Estimates, from a fitted model

# ML-estimated room-temperature thermal conductivity [W m⁻¹ K⁻¹]; ML-estimated linear thermal expansion coefficient [10⁻⁶/K]; ML-estimated bulk modulus B [GPa]; ML-estimated fusion temperature [K]
KAg₃O₂ = 1.0 23.5 38.8 912
KTmO2 = 5.5 13.4 88 2209
BiPSe₃ = 0.9 15.4 34.3 827
Sm₂Bi = 5.0 13.5 57 1921
Sc₁.₁Yb₀.₉Si₂O₇ = 5.0 4.0 158 2167
PtP₀.₅As₁.₅O₆F₂ (space group P-3) = 2.9 16.3 35.1 788
RbCd4P3 = 1.9 21.0 40.4 1078
Al₀.₇₆In₀.₂₄As = 11 4.9 71 1554
PSe₂ = 2.8 22.0 15.7 663
SrIn2GeSe6 = 0.59 11.5 34.9 1134
Tl₂GeSe₃ (space group Imm2) = 0.38 18.4 20.1 738
KY(TeO₄)₂ = 2.9 11.4 84 1448
SrIn₂GeS₆ = 0.9 11.1 39.3 1228
TaCuTe₂ = 1.8 12.9 51 1356
Nd₂Ge₂O₇ = 2.2 8.2 133 1739
Cu₃TaS₃.₅Se₀.₅ = 2.7 10.5 46.4 1377